Machine-learning estimates, not calculations

| crystal | functional | remark | work of separation [J/m²] |
|---|---|---|---|
| Mo2C (101) (Pbcn)/MoTe2 (001) (P21/m) | ML-estimated r2SCAN+rVV10 | - | 1.9 |
| Li (110) (Im-3m)/MgTa2O6 (101) (P42/mnm) | ML-estimated r2SCAN+rVV10 | this method failed a lab check: work of separation | 1.7 |